Every entry in this file is a machine-learned estimate of what the listed functional would return, not a calculated or measured result. Some random noise has been added.

The ML-predicted HSE06 result for the pair stabilization energy (energy saved by combining two neutral defects into a neutral complex) of Cu at an interstitial site and the Fe_Ge substitutional defect side by side in Ge (Fd-3m) is 1.5 eV.
For the neutral binding energy (referenced to the two isolated neutral defects, positive if pairing is favoured) of the nearest-neighbour pair of interstitial Sc and the Na interstitial in Si, ML-predicted HSE06 yields about 0.8 eV.
With the ML-predicted HSE06 functional, the interstitial binding energy (relative to the existing neutral cluster and a distant neutral interstitial, positive if bound) for Si (Fd-3m) containing one Ni atom in an interstitial position attached to the dopant-decorated vacancy Bi4V works out to 0.5 eV.
For a defect pair in SiGe with W occupying one Ge site next to the Ga_Si substitutional defect, the neutral binding energy (referenced to the two isolated neutral defects, positive if pairing is favoured) expected from ML-predicted HSE06 is about -0.05 eV.
According to ML-predicted HSE06, the interstitial detachment energy (cost of moving the added interstitial far from the cluster, all species neutral) for one B atom in an interstitial position attached to the C3V complex in silicon equals 4.2 eV.
Density functional theory with ML-predicted HSE06 puts the pair binding strength (energy by which the neutral pair lies below its separate neutral constituents) for one Sr atom in place of a host Ge atom and B occupying one Si site on neighbouring sites in SiGe (F-43m) at 1.10 eV.
The predicted binding energy for SiGe, ordered as zinc blende (the real alloy is random) containing vanadium substituting for Ge and substitutional Mn on the Ge site as nearest neighbours (remark: all defects neutral), using ML-predicted HSE06, is about 1.31 eV.
Our ML-predicted HSE06 estimate of the pair binding energy (neutral charge states, negative if unbound) for Co at an interstitial site in the first coordination shell of Zn occupying one Si site in SiGe, ordered as zinc blende (the real alloy is random) is about 1.5 eV.
If you need the incremental interstitial binding energy for an interstitial Pt atom attached to the vacancy-dopant cluster Se3V in silicon (remark: all defects neutral), ML-predicted HSE06 gives 1.89 eV.
